To the reader: each result here is what a machine-learned model estimates the named functional would give, not a calculation or measurement. Some random noise has been added.

In the ML-estimated r²SCAN description of one silver atom in an interstitial position placed at the CoSi<sub>2</sub>-on-Si(111) interface (remark: an idealized interface), the bulk-to-interface transfer energy (dopant energy at the best interface site minus that in the semiconductor) is -0.72 eV.
The short answer is that the ML-estimated r2SCAN+rVV10 relaxed separation work for an interface holding oxygen at a coverage of 0.17 ML between Ru(0001) and tetragonal zirconia-structured HfO<sub>2</sub>(001) (remark: this method failed a lab check: a work of adhesion's change between two substrates) is about 1.96 J/m2.
In the case of Ni$_{i}$–S$_{i}$ in zinc blende boron arsenide, the association energy (neutral defects, positive if bound) from ML-estimated HSE is 1.1 eV.
For the (Cl_Ge + Te_Ge) complex in diamond-cubic Ge, the complex binding energy (neutral defects, > 0 is attractive) at the ML-estimated HSE level of theory is 1.6 eV.
Our ML-estimated HSE estimate of the full dissociation energy (cost of separating the cluster into a vacancy and individual dopants, all neutral) for the dopant-decorated vacancy Ga2BeV in diamond-cubic Ge (Fd-3m) is 1.6 eV.
Modelling one copper atom in an interstitial position at the buried interface of LaGe-covered SiGe(100) (remark: an idealized interface) with ML-estimated r²SCAN, one finds that the segregation energy (minimum dopant energy over interface sites minus its energy within the semiconductor) is about -1.6 eV.
What does ML-estimated r²SCAN give for the interface segregation energy of antimony on a host lattice site in the interfacial region of YPb<sub>2</sub>/SiGe(110) (remark: an idealized interface)? about -1.3 eV.
Evaluating the interfacial segregation energy (energy at the preferred interface site, taking the semiconductor interior as zero) for one vanadium atom in an interstitial position at the La/SiGe(100) interface (remark: an idealized interface) with ML-estimated r²SCAN gives -1.5 eV.
Question: For P on Ge's site next to Se on Ge's site in zinc-blende SiGe (F-43m, an ordered alloy), what is the binding energy of the complex for neutral defects (positive = bound) in ML-estimated HSE? Answer: about 0.4 eV.
System: Ca(111)/N-terminated Ta<sub>2</sub>N(11-21) with 12.7 nitrogen atoms per square nanometre between film and substrate (remark: not checked against measurements); functional: ML-estimated r²SCAN; interfacial work of separation: 0.7 J/m2.
With the ML-estimated HSE functional, the binding energy of the complex (neutral pair from neutral constituents, energy cost of separating the pair) for a native Cu interstitial paired with a Cr-on-Cu substitution in Cu₂O (copper oxide) (#224) works out to 0.9 eV.
Entry for Si containing the F_i defect attached to a cluster of one Sb substituted next to a vacancy (remark: all defects neutral): ML-estimated HSE stepwise interstitial binding energy = 2.55 eV.
When a substitutional bismuth atom at the boundary between Si(111) and a film of Mo<sub>3</sub>Ge (remark: an idealized interface) is treated with ML-estimated r²SCAN, the best-site segregation energy (interface minus semiconductor interior) is -0.70 eV.
ML-estimated HSE binding energy (positive if they attract) (between neutral defects) for a Li–Hf defect pair (Li_Ga–Hf_Ga) in 3C-gallium phosphide: 2.1 eV.
